Estimates for ideal, clean interfaces

compound, theory, remark, work of separation [J/m²]
Cmcm ScGe2(010) covered by Fm-3m Pt(100), surrogate r²SCAN+rVV10, -, 4.8
Fm-3m Au(111) on Cmcm NbB(010), surrogate r²SCAN+rVV10, -, 3.6
I4/mcm Ba3TiS5(001) covered by Pm-3m Ti3AlC(100), surrogate r²SCAN+rVV10, this method failed a lab check: work of separation, 1.4
Ga(010) on SrO(110) (rock salt structure), surrogate r²SCAN+rVV10, this method failed a lab check: a work of adhesion's change between two substrates, 1.5
Fd-3m Ge(110) on Pnma LaGaO3(100), surrogate r²SCAN+rVV10, -, 1.5
R-3m KLaTe2(10-14) covered by P6_3/mmc NiSb(0001), surrogate r²SCAN+rVV10, this method failed a lab check: work of separation, 1.3
Fm-3m Co2MnSi(111) on P63/mmc Ho(10-11), surrogate r²SCAN+rVV10, -, 4
Im-3m Nb(110) on Fd-3m LaRu2(100), surrogate r²SCAN+rVV10, -, 4
Pnnm Zr2Se(010) on P-3m1 CaMg2N2(0001), surrogate r²SCAN+rVV10, this method failed a lab check: work of separation, 1.7
Fm-3m Co2MnGa(110) covered by P-3m1 Co2AlSi2(11-20), surrogate r²SCAN+rVV10, -, 3.9
P6/mmm YCo5(11-21) covered by P-3m1 Ta2C(0001), surrogate r²SCAN+rVV10, -, 4.8
P6/mmm TaB2(10-11) covered by I4/mmm MoSi2(001), surrogate r²SCAN+rVV10, -, 2.6